compound  symmetry  case  theory  remark  result
AcLa3Hf2Si2W  #166  (10-14) face  ML-r²SCAN  -  work function 2.8 eV
La2Rh4Zn3Bi  P-4m2  -  ML-r²SCAN  -  predicted band gap 0.0 eV
LaMnTh  #166  -  ML-GGA-PBEsol  -  resistivity at 300 K 102 μΩ cm
TaNi4Pb  P4/nmm  (112) surface  ML-r²SCAN  -  surface energy 1.3 J/m²
omega-Hf  -  dilute Co dopant  ML-r²SCAN  -  heat of solution from its element 1.0 eV
C2H10Li2N2O8S2  C2/c  -  ML-r2SCAN+rVV10  -  bulk modulus 34 GPa
SrMn2OTe2  #59  (021) face, from the bulk band edges  ML-r²SCAN  -  ionization potential 4.9 eV
amorphous Ti48La45Ta7 oxide  -  -  ML-r2SCAN+rVV10  a learned potential made the glass  formation energy -3.6 eV/atom
SrRuH8  #142  -  ML-HSE  -  predicted band gap 4.4 eV
Na2TiFeO4  #10  -  ML-r2SCAN+U  -  hole mass 9 m_e
CsRb5(O2)3  Amm2  -  ML-DD-r2SCANH  -  predicted band gap 5.3 eV
P4/mmm MnIr(110) on R-3m SrCeN2(10-14)  -  -  ML-r2SCAN+rVV10 with HSE06 band edges  this method failed a lab check  electron barrier 0.4 eV